Estimates, from a fitted model

Columns: ML-estimated electrical resistivity [μΩ-cm]; ML-estimated compression modulus [GPa]; ML-estimated thermal conductivity λ [W m⁻¹ K⁻¹]; ML-estimated melting point [K]; ML-estimated Young's modulus [GPa]
SrSb3 is 160, 34.6, 3.09, 1024, 48.5
CCo<sub>2</sub>Ga<sub>2</sub>Tb is 90, 138, 8.7, 1423, 169
La<sub>0.743</sub>Fe<sub>3.73</sub>Co<sub>0.27</sub>Sb<sub>12</sub> (No. 204) is 180, 90, 1.65, 1175, 138
CCo<sub>3</sub>I<sub>3</sub> is 130, 30.4, 1.43, 848, 37.3
NNi<sub>2</sub>PrSi<sub>2</sub> is 66, 146, 14.6, 1638, 197
AlC<sub>4</sub>Pd<sub>2</sub> is 78, 118, 16.4, 1317, 100
CeAgGe3 is 72, 80, 11.6, 1248, 96
ordered K<sub>0.2</sub>Li<sub>0.8</sub> is 17, 8.6, 45.1, 409, 6.7
GeW is 100, 227, 13.3, 1987, 294
Zr2TlN is 48, 153, 19.6, 2067, 181
CrAl is 40, 124, 20.9, 1687, 191
GeNbPd is 140, 178, 8.3, 1753, 175
NPrRh<sub>2</sub>Sm<sub>2</sub> is 90, 104, 9.8, 1528, 92
Al<sub>3</sub>LaSc is 45, 74, 20.1, 1621, 117
CePtIn<sub>3.4</sub>Zn<sub>0.6</sub> is 40, 84, 20.0, 1298, 100
As<sub>5</sub>Cu<sub>6</sub>Ge<sub>2</sub> is 61, 87, 13.5, 906, 88
La<sub>3</sub>Pd is 200, 37.8, 2.09, 1054, 34.9
FeGePt is 250, 170, 5.0, 1179, 125
CrIn<sub>12</sub>La<sub>4</sub> is 68, 62, 11.3, 1232, 77
Si<sub>2</sub>SnTi<sub>3</sub> is 55, 130, 9.4, 1825, 207
ordered Hf<sub>0.25</sub>Ti<sub>0.75</sub>C is 35, 238, 34.4, 3397, 440
GaTe<sub>2</sub>Zr is 120, 44.5, 2.35, 1317, 67
Ca3MgCr3 (P21/c) is 64, 39.8, 2.90, 1047, 48.2
B<sub>2</sub>LaNi<sub>3</sub> is 35, 154, 25.1, 1642, 194